Values estimated by a neural network (not calculations).

When In4CuBa in P-4 is calculated with ML-r²SCAN, the reflectance (633 nm) is 67.4 %.